Values estimated by a neural network for possibly hypothetical materials (not first-principles results).

ML-r2SCAN+rVV10 shifted to the HSE06 gap run on Cs2K3I5 (C2/m) finished: long-wavelength index of refraction = 1.71
ML-r2SCAN+rVV10 shifted to the HSE06 gap run on K3Cs3Sb2Te2S6 (No. 160) finished: long-wavelength index of refraction = 2.14
ML-r2SCAN shifted to the HSE06 gap run on lead magnesium tungstate (No. 14) finished: long-wavelength index of refraction = 2.42
ML-r2SCAN+U shifted to the HSE06 gap run on Fe7V6O24 (No. 2) finished: long-wavelength index of refraction = 2.35
ML-r2SCAN shifted to the HSE06 gap + SOC run on LaSAt (No. 166) finished: long-wavelength index of refraction = 2.30
ML-r2SCAN+rVV10 shifted to the HSE06 gap run on RbCs3BrCl3 (No. 13) finished: long-wavelength index of refraction = 1.591
ML-r2SCAN shifted to the HSE06 gap run on KCu7CdO8S2Cl9 (No. 12) finished: long-wavelength index of refraction = 1.84
ML-r2SCAN+rVV10 shifted to the HSE06 gap run on PdRbCsH2 (No. 160) finished: long-wavelength index of refraction = 2.00
ML-r2SCAN+U+rVV10 shifted to the HSE06 gap run on MgHg5FeO12 (R-3m) finished: long-wavelength index of refraction = 2.70
ML-r2SCAN+rVV10 shifted to the HSE06 gap run on N8H5ClO4 (No. 4) finished: long-wavelength index of refraction = 1.70
ML-r2SCAN+U shifted to the HSE06 gap run on Mo3Li2Na2O8 (No. 194) finished: long-wavelength index of refraction = 2.31
ML-r2SCAN+U shifted to the HSE06 gap run on NpGaTlCl6 (No. 163) finished: long-wavelength index of refraction = 1.86
ML-r2SCAN+rVV10 shifted to the HSE06 gap run on GaNdCl4 (No. 141) finished: long-wavelength index of refraction = 1.92
ML-r2SCAN+rVV10 shifted to the HSE06 gap run on Cs2BaTePSe8 (C2/m) finished: long-wavelength index of refraction = 2.54
ML-r2SCAN shifted to the HSE06 gap + SOC run on KBiP4O12 (Cm) finished: long-wavelength index of refraction = 1.67
ML-r2SCAN+rVV10 shifted to the HSE06 gap run on KSe3 (P21/c) finished: long-wavelength index of refraction = 2.70